# Learned estimates of DFT results for known or invented materials

1. AlF$_3$(11$\bar{2}$0) (R$\bar{3}$c)/BaSnO$_3$(100) (Pm$\bar{3}$m): ML-r²SCAN+rVV10 (remark: this method failed a lab check) separation work 0.96 J m-2
2. Ta$_2$N(10$\bar{1}$0) (P$\bar{3}$1m)/CoB(210) (Pnma): ML-r²SCAN+rVV10 (remark: this method failed a lab check) separation work 4.21 J m-2
3. Ta$_3$Al$_2$C(100) (P4$_1$32)/AlF$_3$(10$\bar{1}$1) (R$\bar{3}$c), coincidence cell 3: ML-r²SCAN+rVV10 (remark: this method failed a lab check) separation work 1.39 J m-2
4. YSb(100) (Fm$\bar{3}$m)/Ta$_2$GaC(0001) (P6$_3$/mmc): ML-r²SCAN+rVV10 (remark: this method failed a lab check) separation work 2.62 J m-2
5. P63/mmc PtSb(10-10) on I4/mcm Zr2Si(101): ML-r²SCAN+rVV10 (remark: this method failed a lab check) separation work 2.62 J m-2
6. CoGe(100) (C2/m)/InGaSb$_2$(100) (P$\bar{4}$m2) [zincblende (110)]: ML-r²SCAN+rVV10 (remark: this method failed a lab check) separation work 1.61 J m-2
7. CoCr$_2$O$_4$(100) (Fd$\bar{3}$m)/ZnSnAs$_2$(110) (I$\bar{4}$2d): ML-r²SCAN+rVV10 (remark: this method failed a lab check) separation work 1.40 J m-2
8. Pmn21 TaIrTe4(001) on P-4m2 AlInP2(112) [zincblende (110)]: ML-r²SCAN+rVV10 (remark: this method failed a lab check) separation work 0.27 J m-2